Machine-learning estimates, not calculations

surrogate r²SCAN+rVV10 predicts that cubic RhSi(110) on orthorhombic Sb2Se3(100) (remark: this method failed a lab check: work of separation) has a work of separation W_sep of 0.7 J/m^2.
surrogate r²SCAN+rVV10 gives β-MoTe2(001) on tetragonal NbTe4(100) a work of separation W_sep of 0.34 J/m^2.
surrogate r²SCAN+rVV10 gives P63/mmc WSe2(0001) on Fm-3m Mg2Sn(111) a work of separation W_sep of 0.39 J/m^2.
surrogate r²SCAN+rVV10 gives tetragonal TiH2(101) on cubic ZnS(100) (remark: this method failed a lab check: work of separation) a work of separation W_sep of 1.08 J/m^2.
surrogate r²SCAN+rVV10 predicts that monoclinic Sr2Ru3O10(10-1) on hexagonal WC(10-10) has a work of separation W_sep of 2.34 J/m^2.
surrogate r²SCAN+rVV10 predicts that tetragonal TiAl3(001) on rhombohedral Bi3Se4(0001) has a work of separation W_sep of 2.02 J/m^2.
surrogate r²SCAN+rVV10 gives hexagonal NbN(10-10) on CsCl-type PrCd(111) a work of separation W_sep of 2.21 J/m^2.
surrogate r²SCAN+rVV10 gives orthorhombic AlTaO4(010) on cubic antiperovskite Ca3PN(110) a work of separation W_sep of 0.99 J/m^2.
surrogate r²SCAN+rVV10 gives P4/mmm MnPt(001) on R3m ZrCl2(0001) (remark: this method failed a lab check: work of separation) a work of separation W_sep of 0.42 J/m^2.
surrogate r²SCAN+rVV10 gives Fm-3m Ag(111) on P63mc CdSe(0001)B (remark: this method failed a lab check: work of separation) a work of separation W_sep of 0.98 J/m^2.
surrogate r²SCAN+rVV10 predicts that fcc Au(100) on orthorhombic LaOS(111) (remark: this method failed a lab check: work of separation) has a work of separation W_sep of 0.86 J/m^2.
surrogate r²SCAN+rVV10 predicts that α-Ta(110) on tetragonal YSi2(001) has a work of separation W_sep of 4.47 J/m^2.
surrogate r²SCAN+rVV10 gives fcc Cu(100) on monoclinic TaSb2(001) a work of separation W_sep of 3.16 J/m^2.
surrogate r²SCAN+rVV10 gives rhombohedral RbLaO2(0001) on monoclinic Ba2Bi2O5(011) a work of separation W_sep of 0.27 J/m^2.
surrogate r²SCAN+rVV10 predicts that cubic Rb2PtCl6(110) on tetragonal SnO2(110) has a work of separation W_sep of 0.37 J/m^2.
surrogate r²SCAN+rVV10 predicts that trigonal Ta2C(10-10) on tetragonal TiAl3(001) has a work of separation W_sep of 5.28 J/m^2.
surrogate r²SCAN+rVV10 predicts that hexagonal WC(11-20) on orthorhombic YSi(001) has a work of separation W_sep of 2.98 J/m^2.
surrogate r²SCAN+rVV10 gives I4/mmm Pa(101) on P63mc MgTe(10-10) (remark: this method failed a lab check: work of separation) a work of separation W_sep of 1.21 J/m^2.
surrogate r²SCAN+rVV10 predicts that cubic Si(100) on Ruddlesden-Popper Ba2ZrS4(001) has a work of separation W_sep of 0.82 J/m^2.
surrogate r²SCAN+rVV10 predicts that a Rh(001) coating on Sb2O3(100) (remark: this method failed a lab check: a work of adhesion's change between two substrates) has a work of separation W_sep of 1.05 J/m^2.
surrogate r²SCAN+rVV10 gives P63/mmc Ta2GaC(0001) on Pm-3n Nb3Au(100) a work of separation W_sep of 4.99 J/m^2.
surrogate r²SCAN+rVV10 predicts that Fm-3m Rh2P(100) on Pm-3m SrZrO3(100) (remark: this method failed a lab check: work of separation) has a work of separation W_sep of 2.19 J/m^2.
surrogate r²SCAN+rVV10 gives tetragonal Ti4O5(100) on hexagonal CdS(10-10) (remark: this method failed a lab check: work of separation) a work of separation W_sep of 1.63 J/m^2.
surrogate r²SCAN+rVV10 gives orthorhombic Zr3AlN(021) on NaCl-type HoN(100) (remark: this method failed a lab check: work of separation) a work of separation W_sep of 2.52 J/m^2.
surrogate r²SCAN+rVV10 predicts that tetragonal Nb5Si3(100) on tetragonal Pd4S(001) has a work of separation W_sep of 4.91 J/m^2.
surrogate r²SCAN+rVV10 gives a Pb(111) coating on NaTaO3(001) (remark: this method failed a lab check: a work of adhesion's change between two substrates) a work of separation W_sep of 0.37 J/m^2.
surrogate r²SCAN+rVV10 gives P63mc ZnO(11-20) on Fm-3m K2Te(111) a work of separation W_sep of 0.49 J/m^2.
surrogate r²SCAN+rVV10 gives orthorhombic perovskite NaMgF3(010) on rhombohedral CaCN2(01-12) a work of separation W_sep of 0.94 J/m^2.
surrogate r²SCAN+rVV10 gives bcc Li(100) on fcc Co(110) a work of separation W_sep of 2.41 J/m^2.
surrogate r²SCAN+rVV10 gives cubic LaMg(110) on cubic ZnGa2O4(110) (remark: this method failed a lab check: work of separation) a work of separation W_sep of 3.44 J/m^2.
surrogate r²SCAN+rVV10 predicts that rutile CoF2(100) on cubic CeO2(110) has a work of separation W_sep of 0.67 J/m^2.
surrogate r²SCAN+rVV10 gives trigonal Ta2C(10-10) on tetragonal W5Si3(100) a work of separation W_sep of 4.09 J/m^2.